Properties predicted by machine learning for possibly hypothetical materials (not simulated directly)

a (21-31)-oriented Bi9Cu3CaSr3 surface (space group P-6m2, hexagonal) was studied in ML-PBEsol, where its surface formation energy equals 0.49 J m-2.

Within ML-r2SCAN with HSE06's shift, amorphous As13S70Te17 (remark: a learned potential made the glass; this method failed a lab check) is found to have a predicted Tauc bandgap Eg of 1.37 eV.

Within ML-r2SCAN, a (210)-oriented B2 IrTi surface is found to have a WF of 4.03 eV.

Within ML-HSE06, a (010)-oriented ZnRaO2 surface (space group Cmcm, orthorhombic) (from the bulk band edges) is found to have an ionization energy of 5.27 eV.

Within ML-r2SCAN, Zr43Ni57 glass (remark: a learned potential made the glass) is found to have a density of 7.77 g/cm3.

Within an ML model of a learned potential, 40.2La2O3–23.8Al2O3–36.1SiO2 glass (mol%) is found to have a density of 4.68 g/cm3.

Mg2Re6Ag5Ge8Pd15 (space group C2/c) was studied in ML-r2SCAN, where its plasma energy equals 2.43 eV.

Within ML-r2SCAN+rVV10, CaSrSb2 (space group P4/nmm) is found to have an elastic shear modulus of 24.4 GPa.

Within ML-r2SCAN+rVV10, SnSe monolayer on a Sn(101) electrode is found to have an unrelaxed work of separation W_sep of 0.54 J m-2.

O vacancy in Sb2O3 (space group R-3) was studied in ML-r2SCAN+rVV10 with HSE06 band edges (remark: further charges may be stable), where its acceptor level (0/-) above Ev equals 2.85 eV.

amorphous Ta59Ti35La6 oxide was studied in ML-r2SCAN with HSE06's shift (remark: a learned potential made the glass; this method failed a lab check), where its predicted Tauc bandgap Eg equals 4.33 eV.

61TiO2–33HfO2–6ZrO2 glass (mol%) was studied in ML-r2SCAN with HSE06's shift (remark: a learned potential made the glass; this method failed a lab check), where its predicted Tauc bandgap Eg equals 4.14 eV.

a Ti3Pt5/AlGaAs2(001) Schottky junction was studied in ML-r2SCAN, where its energy per unit interface area equals 0.91 J m-2.

Al3La6LiSe14 (space group P3, trigonal) (temperature: 300) was studied in ML-r2SCAN+rVV10, where its average LTC at 300 K excluding isotope scattering, from r2SCAN Boltzmann transport calculations equals 0.92 W/mK.

Within ML-HSE06, ZnMgH8Br6N2 (space group P63, hexagonal) is found to have a formation energy from the elements of -0.79 eV/atom.

Within ML-HSE06+SOC, the interface of InGaP (18.75% In) with In0.3125Al0.6875As0.8125Sb0.1875, strained to GaAs (001) (remark: this method failed a lab check) is found to have a valence band offset ΔEv (positive if lower in In0.3125Al0.6875As0.8125Sb0.1875) of -0.48 eV.

Within ML-r2SCAN with HSE06 band edges, Bi on Pb's site in Pb2NbO2(SeO3)2Cl (space group P21) (in the growth that favours it most) (remark: further charges may be stable) is found to have a formation energy ΔEf with the Fermi level at the center of the bandgap of -0.02 eV.

Within ML-r2SCAN+rVV10 with HSE06 band edges, orthorhombic Cu2MgSiSe4(010) grown on cubic PbS(110) is found to have a valence band offset ΔEv (positive if lower in PbS) of -0.46 eV.

diyttrium tritelluride (space group C2/m, monoclinic) was studied in ML-HSE06, where its ε∞ equals 7.79.

Within ML-r2SCAN, Au in dilute solid solution in fcc cobalt metal is found to have a solution energy relative to the elemental solute of 1.17 eV.

the interface of Ba0.5Pb0.5TiO3 with PbTiO3, strained to SrTiO3 (001) was studied in an ML model of a dielectric-dependent hybrid+SOC (remark: this method failed a lab check), where its valence band offset ΔEv (positive if lower in PbTiO3) equals -0.14 eV.

Within ML-r2SCAN+rVV10 with HSE06 band edges, PdSe2 monolayer on a Co(10-10) electrode (remark: this method failed a lab check) is found to have an electron injection barrier of 1.11 eV.

PdIn4Bi3Sr2 (space group P-4m2, tetragonal) was studied in ML-r2SCAN, where its plasma energy equals 3.72 eV.

Within ML-r2SCAN with HSE06's shift, amorphous Ga75Sb15Si10 oxide (remark: a learned potential made the glass; this method failed a lab check) is found to have a predicted Tauc bandgap Eg of 3.40 eV.